Estimates, from a fitted model

Columns: ML-estimated static dielectric constant; ML-estimated total thermal conductivity [W/(cm K)]
Ga5La7O18: 21 0.0343
BaNa2Cr2O8: 10 0.0206
Ca5Sb3NbO15: 20 0.0210
YTaPb2O6: 130 0.0136
CuHfMoO6: 16 0.0287
ErPdO3: 15 0.0464
Ba0.37Sr0.63TiO3: 639 0.0433
Ti0.25Zr0.25Hf0.1875Si0.0625Sn0.25O2: 28 0.0289
Fe2.6696Cr0.1704O4 [Fd-3m]: 21 0.077
Gd2MnCo0.96Zn0.04O6: 18 0.0259
Tm2PAlO7: 11 0.0267
SmLuO3: 23 0.0230
FeSbF8: 5.8 0.0267
Ca2SmNbO6: 29 0.0201
Pb0.8Sb0.2Te: 410 0.0141
Ca2LaTaO6: 29 0.0211
Al3Pt5Se7: 16 0.0335
KNbS3: 25 0.0113
NiSiMoO6: 11 0.0360
Ge2As2O: 13 0.0444
AgBiCrTeO8: 22 0.0116
Ga2MnO7Sr2: 12 0.0237
KCo0.68Sn1.32O4: 9 0.0293
KNbS2O7: 12 0.0188
LiO4SiSb: 9 0.0224
Co(HTeO3)2: 10 0.0133
Ca2CoPb2S7: 19 0.0089
CuPdF6: 5.8 0.0273
TaCuNO2: 28 0.0362
Ba2.95Sr0.05CoNb2O9: 34 0.0205
Mg2Sc2O5: 14 0.066
Ba2Mg0.9Zn0.1WO6: 19 0.0357